Surrogate-model predictions

We ran ML-r2SCAN+rVV10 on the Al(111)–B-type pentoxide-structured Ta₂O₅(111) interface (remark: this method failed a lab check: a work of adhesion's change between two substrates) and found that its work of separation is 1 J/m².
We ran ML-r2SCAN+rVV10 on the PrB₆(111)/Fe₃O₄(111) interface and found that its work of separation is 2.5 J/m².
We ran ML-r2SCAN+rVV10 on the NiAl(110)–scheelite-structured PbWO₄(101) interface (remark: this method failed a lab check: a work of adhesion's change between two substrates) and found that its work of separation is 0.7 J/m².
We ran ML-r2SCAN+rVV10 on the hexagonal MoS₂(0001)/BaBr₂(001) interface and found that its work of separation is 0.3 J/m².
We ran ML-r2SCAN+rVV10 on the Cu₂SnTe₃(101)/CaMg₂As₂(0001) interface (remark: this method failed a lab check: work of separation) and found that its work of separation is 0.9 J/m².
We ran ML-r2SCAN+rVV10 on the Ca(001)–FeB-structured TiSi(210) interface (remark: this method has passed no lab check, and failed one on pairs that react) and found that its work of separation is 1.8 J/m².
We ran ML-r2SCAN+rVV10 on the Mo₃Si(100)/hexagonal CdS(101̄0) interface (remark: this method failed a lab check: work of separation) and found that its work of separation is 1.9 J/m².
When the Pd₃S(110)/CsPbCl₃(110) interface is calculated with ML-r2SCAN+rVV10 (remark: this method failed a lab check: work of separation), the work of separation is 0.6 J/m².
We ran ML-r2SCAN+rVV10 on the LaSe(100)/ScPtSb(100) interface (remark: this method failed a lab check: work of separation) and found that its work of separation is 1.8 J/m².
We ran ML-r2SCAN+rVV10 on Fm-3m Au(111) on Cmcm ZrSi2(021) and found that its work of separation is 2.4 J/m².
We ran ML-r2SCAN+rVV10 on the SrSi₆N₈(100)/CdAs₂O₆(101̄0) interface and found that its work of separation is 3.1 J/m².
When the Pb(001)–TiO₂(101) (anatase type) interface is calculated with ML-r2SCAN+rVV10 (remark: this method failed a lab check: a work of adhesion's change between two substrates), the work of separation is 0.4 J/m².